Machine-learning estimates (not simulated directly):

## amorphous Si–As–Sb–Te (7 at.% Si, 35 at.% As, 28 at.% Sb and 30 at.% Te)
ML-HSE results
remark: a learned potential made the glass
predicted bandgap without tail states: 1.3 eV

## NaAg₂ScCl₆ (P2₁/c, no. 14)
ML-r²SCAN+rVV10 results
electron effective mass: 5 mₑ

## NaBaAlWO₆ (F4̄3m, no. 216), temperature: 300
ML-r²SCAN results
isotropic average of the lattice thermal conductivity tensor at 300 K without isotopic disorder (phonon Boltzmann equation, r2SCAN meta-GGA): 6 W/(m·K)

## amorphous Ga27B67Si6
ML-r²SCAN results
remark: a learned potential made the glass
dens.: 5.0 g/cm3

## Sr₆LaAl(BO₃)₆ (R3̄, no. 148), neutral Vac_Al center, Al-rich regime
ML-r²SCAN results
E_form: 12.5 eV

## La5Po4Sb5S6 (R-3m)
ML-r²SCAN+rVV10 results
predicted band-gap energy: 0.2 eV

## CaLaNi5Si2 (P4/mmm)
ML-r²SCAN results
predicted band-gap energy: 0.0 eV

## TiAl(101) on LaPO4(001) (monazite structure)
ML-r²SCAN+rVV10 with HSE06 band edges results
electron injection barrier: 2.5 eV

## Be (P4̄2₁m, no. 113)
ML-r²SCAN results
rigidity modulus: 133 GPa

## ZnGa₂O₄(110)/Lu₂Sn₂O₇(110) heterojunction
ML-r²SCAN+rVV10 with HSE06 band edges results
valence-band offset (ZnGa₂O₄ minus Lu₂Sn₂O₇): -0.3 eV

## (100) PdS₂ surface (C2/c, no. 15), from the bulk band edges
ML-HSE results
IP: 6.1 eV

## Pb(100)/GeS monolayer junction
ML-r²SCAN+rVV10 with HSE06 band edges results
remark: this method failed a lab check
electron injection barrier: 0.9 eV

## Sr₄Si₁₉Ge₂Ir₄ (I4̄3m, no. 217)
ML-r²SCAN results
predicted band-gap energy: 0.0 eV

## Cs2PbCa2S4 (P-1)
ML-r²SCAN+rVV10 results
electron effective mass: 0.7 mₑ

## Cs₃Tl₃Cr₂MoCl₁₈ (P312, no. 149)
ML-r²SCAN+U+rVV10 results
electron effective mass: 10 mₑ

## amorphous Se34P30Ca21Y15 oxide
ML-r²SCAN results
remark: a learned potential made the glass
low-frequency dielectric constant: 9